Rough figures, taken from calculations and perturbed at random

Task: estimate the approximate HSE06 result for the Ge-Ti pair (Ge(Si)–Ti(Si)) in 4H-silicon carbide.
Answer: binding energy (Ge(Si)× + Ti(Si)′ → (Ge(Si)–Ti(Si))′, energy released on pairing) 0.06 eV

Q: What does approximate HSE06 give for the C-N pair (C(Ga)–Nᵢ) in wurtzite gallium nitride?
A: The binding energy (C(Ga)• + Nᵢ• → (C(Ga)–Nᵢ)••, energy released on pairing) is 1.52 eV.

Q: What does approximate HSE06 give for the Se-vacancy pair (Se(Si)–V(Si)) in diamond cubic silicon in Fd-3m?
A: The binding energy (Se(Si)• + V(Si)′ → (Se(Si)–V(Si))×, energy released on pairing) is 2.7 eV.

Q: What does approximate HSE06 give for the Hf-Sn pair (Hf(Si)–Sn(Si)) in α-quartz silica?
A: The binding energy (Fermi energy at the valence band edge, energy released on pairing) is 0.78 eV.

Q: What does approximate HSE06 give for the C-vacancy pair (C(O)–V(O)) in monoclinic zirconia?
A: The binding energy (C(O)′′ + V(O)× → (C(O)–V(O))′′, energy released on pairing) is 0.75 eV.

Q: What does approximate HSE06 give for F on O's site next to a vacancy of O in wurtzite BeO in P63mc?
A: The binding energy (F(O)• + V(O)•• → (F(O)–V(O))•••, energy released on pairing) is -0.93 eV.

Q: What does approximate HSE06 give for the Sr-H pair (Sr(Hf)–Hᵢ) in ferroelectric orthorhombic hafnium oxide?
A: The binding energy (neutral defects, energy released on pairing) is 4.77 eV.

Q: What does approximate HSE06 give for the Al-H pair (Al(Y)–Hᵢ) in C-type yttrium oxide?
A: The binding energy (Fermi energy at the conduction band edge, energy released on pairing) is -0.34 eV.

Q: What does approximate HSE06 give for the C-H pair (C(As)–Hᵢ) in CuAu-I ordered InGaAs₂ (compositionally ordered alloy)?
A: The binding energy (neutral defects, energy released on pairing) is 2.9 eV.

Q: What does approximate HSE06 give for C on S's site next to interstitial H in 2H-MoS2 in P63/mmc?
A: The binding energy (neutral defects, energy released on pairing) is 3.44 eV.

Q: What does approximate HSE06 give for the Ga-Zr pair (Ga(In)–Zr(In)) in bixbyite indium oxide in Ia-3?
A: The binding energy (Fermi level at the host's own trapped hole's level, energy released on pairing) is 0.05 eV.

Q: What does approximate HSE06 give for the S-Si pair (S(C)–Si(C)) in cubic diamond (carbon)?
A: The binding energy (S(C)′ + Si(C)× → (S(C)–Si(C))′, energy released on pairing) is 0.4 eV.

Q: What does approximate HSE06 give for Mg on B's site next to a vacancy of B in BN in F-43m (remark: Mg_B–v_B(+1) can rearrange into a lower defect; the host may rearrange around Mg_B–v_B(+1); Mg_B–v_B can rearrange into a lower defect)?
A: The binding energy (Mg(B)× + V(B)• → (Mg(B)–V(B))•, energy released on pairing) is 1.23 eV.

Task: estimate the approximate HSE06 result for the P-H pair (P(Si)–Hᵢ) in sinoite (disilicon dinitride oxide).
Answer: binding energy (P(Si)• + Hᵢ′ → (P(Si)–Hᵢ)×, energy released on pairing) 1.42 eV

Task: estimate the approximate HSE06 result for the H-O pair (Hᵢ–Oᵢ) in A-lanthanum oxide (remark: the host may rearrange around O_i(+2)).
Answer: binding energy (Fermi level at the host's own trapped hole's level, energy released on pairing) -1.05 eV

Q: What does approximate HSE06 give for the vacancy-vacancy pair (V(Ge)–V(Ge)) in zinc-blende SiGe (compositionally ordered alloy) (remark: v_Ge–v_Ge(0) can rearrange into a lower defect; v_Ge(0) can rearrange into a lower defect)?
A: The binding energy (Fermi energy at the valence band edge, energy released on pairing) is 1.72 eV.

Q: What does approximate HSE06 give for the Al-vacancy pair (Al(Si)–V(O)) in hafnium silicate in I4₁/amd?
A: The binding energy (neutral defects, energy released on pairing) is 3.39 eV.

Q: What does approximate HSE06 give for the P-P pair (P(Si)–P(Si)) in zircon (ZrSiO₄)?
A: The binding energy (neutral defects, energy released on pairing) is 0.43 eV.

Q: What does approximate HSE06 give for the Mg-O pair (Mg(Si)–O(N)) in beta-silicon nitride?
A: The binding energy (Mg(Si)′′ + O(N)• → (Mg(Si)–O(N))′, energy released on pairing) is 2.64 eV.

Q: What does approximate HSE06 give for the Mg-N pair (Mg(Sc)–N(O)) in cubic scandium oxide in Ia-3?
A: The binding energy (Mg(Sc)′ + N(O)× → (Mg(Sc)–N(O))′, energy released on pairing) is -0.17 eV.

Q: What does approximate HSE06 give for the Zn-Zr pair (Zn(Ga)–Zr(Ga)) in beta-gallium oxide in C2/m?
A: The binding energy (Zn(Ga)× + Zr(Ga)• → (Zn(Ga)–Zr(Ga))•, energy released on pairing) is 0.69 eV.

Task: estimate the approximate HSE06 result for the H-H pair (Hᵢ–Hᵢ) in HZO in Pc (compositionally ordered alloy).
Answer: binding energy (Fermi energy at the conduction band edge, energy released on pairing) -0.04 eV

Q: What does approximate HSE06 give for the C-vacancy pair (C(O)–V(O)) in α-alumina in R-3c (remark: C_O–v_O(+5) can rearrange into a lower defect; C_O–v_O(+5) may not be converged)?
A: The binding energy (C(O)••• + V(O)•• → (C(O)–V(O))•••••, energy released on pairing) is -1.34 eV.

Task: estimate the approximate HSE06 result for the As-As pair (As(B)–As(B)) in c-boron arsenide.
Answer: binding energy (As(B)× + As(B)• → (As(B)–As(B))•, energy released on pairing) 0.24 eV

Task: estimate the approximate HSE06 result for the vacancy-vacancy pair (V(Cd)–V(Te)) in zinc-blende cadmium telluride in F-43m.
Answer: binding energy (neutral defects, energy released on pairing) 2.73 eV

Q: What does approximate HSE06 give for the Mg-vacancy pair (Mg(Zn)–V(Zn)) in wurtzite zinc oxide?
A: The binding energy (Mg(Zn)× + V(Zn)′′ → (Mg(Zn)–V(Zn))′′, energy released on pairing) is -0.08 eV.

Q: What does approximate HSE06 give for the Ga-H pair (Ga(Ge)–Hᵢ) in tetragonal germanium dioxide?
A: The binding energy (Ga(Ge)′ + Hᵢ• → (Ga(Ge)–Hᵢ)×, energy released on pairing) is 0.51 eV.

Q: What does approximate HSE06 give for the Ga-vacancy pair (Ga(Mg)–V(Mg)) in B1 magnesium oxide?
A: The binding energy (Ga(Mg)• + V(Mg)× → (Ga(Mg)–V(Mg))•, energy released on pairing) is 0.17 eV.

Task: estimate the approximate HSE06 result for Ta on W's site next to a vacancy of W in 2H-WSe2 in P63/mmc (remark: Ta_W–v_W(-3) may not be converged).
Answer: binding energy (Fermi energy at the conduction band edge, energy released on pairing) -0.62 eV

Q: What does approximate HSE06 give for Mg on Ga's site next to a vacancy of Ga in zinc-blende GaAs in F-43m (remark: Mg_Ga–v_Ga(0) can rearrange into a lower defect; the host may rearrange around Mg_Ga–v_Ga(0); Mg_Ga–v_Ga can rearrange into a lower defect; v_Ga can rearrange into a lower defect)?
A: The binding energy (neutral defects, energy released on pairing) is 1.38 eV.

Q: What does approximate HSE06 give for Be on Al's site next to Sc on Al's site in wurtzite AlN in P63mc?
A: The binding energy (neutral defects, energy released on pairing) is 0.53 eV.

Task: estimate the approximate HSE06 result for Mg on Zn's site next to Sn on Ga's site in InGaZnO4 in P2/m (an ordered alloy).
Answer: binding energy (Fermi energy at mid-gap, energy released on pairing) -0.04 eV